Predictions of a model fitted to DFT for materials that may not exist

We ran an ML model of a dielectric-dependent hybrid with spin–orbit coupling on β-Ga2O3/β-Al1.5Ga0.5O3 on β-Ga2O3(001) (remark: this method failed a lab check) and found that its ΔEc (β-Al1.5Ga0.5O3 relative to β-Ga2O3) is 1.26 eV. When a Co dopant on a Bi site (Co_Bi) in BaBi2O6 [P-31m, trigonal] is calculated with ML-r2SCAN with HSE06 band edges (remark: further charges may be stable), the charge-state transition level (0/-1) referenced to the VBM is 2.11 eV. We ran ML-r2SCAN with HSE06's shift on amorphous In86Si10Ge4 oxide (remark: a learned potential made the glass; this method failed a lab check) and found that its predicted Tauc gap is 2.31 eV. When Mg3NiSb [P21/m, monoclinic] is calculated with ML-r2SCAN+rVV10, the E_form is -0.24 eV/atom. We ran ML-HSE06 on a Li dopant on a Ca site (Li_Ca) in BeCaSi2P4 [I-4, tetragonal] (remark: further charges may be stable) and found that its charge-state transition level (0/-1) referenced to the VBM is 0.13 eV. When an Al dopant on a Mg site (Al_Mg) in Mg2Si2Sb3N [C2, monoclinic] is calculated with ML-HSE06 (remark: further charges may be stable), the charge-state transition level (+1/0) referenced to the VBM is 1.01 eV. We ran ML-r2SCAN+rVV10 with HSE06 band edges on I41/amd YVO4(110) on Fm-3m CaF2(111) and found that its ΔEv (YVO4 relative to CaF2) is 1.67 eV. We ran ML-HSE06 on the ZrGa7Se12S(10-1) surface [P1, triclinic] (from the bulk band edges) and found that its valence band maximum below the vacuum level is 6.21 eV. When 1L-SnSe2 supported on Fe(110) is calculated with ML-r2SCAN+rVV10, the Wad (unrelaxed) is 5.06 J m⁻². We ran ML-r2SCAN on RbAgRuF6 [P312, trigonal] and found that its average electron effective mass is 36 m_0. When Pr on S's site in CsPr(SO4)2 [Pnna] (in the growth that favours it most) is calculated with ML-r2SCAN with HSE06 band edges (remark: further charges may be stable), the formation energy (EF = Eg/2) is 3.60 eV. We ran ML-r2SCAN on Be4Ge5As6Po [F-43m, cubic] (at 300 K) and found that its κL (isotopically pure) is 34 W m-1 K-1. We ran ML-r2SCAN+U on ZnInAg2MoF12 [P1] and found that its predicted band-gap energy is 1.20 eV. When α-GaF3(01-12) covered by cubic Pd16S7(110) is calculated with ML-r2SCAN+rVV10 (remark: this method failed a lab check), the work of interfacial separation is 0.65 J m⁻². We ran ML-r2SCAN+U and HSE06 on KYMnWO6 [P21, monoclinic] and found that its electronic contribution to the dielectric constant is 3.98. We ran ML-r2SCAN+rVV10 on Ag(001) deposited on SrF2(110) (remark: this method failed a lab check) and found that its work of separation (WoS) is 0.44 J m⁻².